These calculated values have been blurred a little, so none is exact.

In this work, the (+/-) defect level above the top of the valence band for the (Ti_{Hf}–N_{O}) defect complex in ordered Hf₀.₅Zr₀.₅O₂ (Pc, modeled as an ordered alloy) at the approximate HSE level is 2.58 eV.
The predicted (2-/3-) defect level above the top of the valence band for the (Zn_{Sn}–In_{Sn}) defect complex in rutile stannic oxide, using approximate PBE0, is 1.9 eV.
Approximate PBE0 | Be on B's site next to a vacancy of B in BN (F-43m) (remark: Be_B–v_B(-3) may not be converged; Be_B–v_B(-4) may not be converged; Be_B–v_B can rearrange into a lower defect) | (3-/4-) defect level above the top of the valence band | 5.32 eV
Using approximate r²SCAN, we find that the (2+/0) defect level above the top of the valence band for a V_{O} center in sinoite (disilicon dinitride oxide) is about 0.54 eV.
This section concerns N on Te's site next to interstitial H in ZnTe (F-43m) (remark: the host may rearrange around N_Te–H_i(-2)), whose (0/2-) defect level above the top of the valence band in approximate HSE is about 2.13 eV.
Checked the approximate r²SCAN (+/-) defect level above the top of the valence band for Sn on Si's site next to interstitial F in diamond cubic Si (Fd-3m) and got 0.58 eV.
Approximate HSE | the (V_{In}–Si_{Ga}) defect complex in CuAu-type In₀.₅Ga₀.₅As (modeled as an ordered alloy) (remark: Si_Ga–v_In(-1) can rearrange into a lower defect; Si_Ga–v_In can rearrange into a lower defect) | (0/-) defect level above the top of the valence band | about 0.24 eV
Within approximate PBE0, the (-/3-) defect level above the top of the valence band for the (Hᵢ–C_{O}) defect complex in ferroelectric orthorhombic hafnium dioxide comes to 5.05 eV.
Note that the approximate r²SCAN (3+/+) defect level above the top of the valence band for the (S_{O}–Hf_{Ga}) defect complex in beta-gallia (C2/m) is 0.15 eV.
For the (Si_{Zr}–La_{Zr}) defect complex in monoclinic zirconium oxide (P2₁/c) (remark: the host may rearrange around La_Zr–Si_Zr(+1)), the (+/0) defect level above the top of the valence band at the approximate PBE0 level of theory is about 1.35 eV.
In the approximate HSE description of the (O_{N}–Hf_{Al}) defect complex in wurtzite aluminum nitride (P6₃mc), the (0/-) defect level above the top of the valence band is about 4.8 eV.
Approximate PBE0 puts the (3+/+) defect level above the top of the valence band for the (N_{O}–C_{O}) defect complex in ferroelectric orthorhombic hafnium dioxide at 3.19 eV.
For the (Cl_{O}–C_{O}) defect complex in α-aluminium oxide (R-3c) (remark: C_O–Cl_O(-1) has rearranged away from the named sites), the approximate PBE0 (0/-) defect level above the top of the valence band is 4.90 eV.
Our approximate HSE estimate of the (+/0) defect level above the top of the valence band for Bi on Si's site next to Pt on Si's site in diamond cubic Si (Fd-3m) is 0.59 eV.
For a system consisting of the (Mg_{Hf}–F_{O}) defect complex in ordered Hf₀.₅Zr₀.₅O₂ (Pc, modeled as an ordered alloy) (remark: the host may rearrange around F_O–Mg_Hf(+1)), the approximate PBE0 (+/-) defect level above the top of the valence band is 1.66 eV.
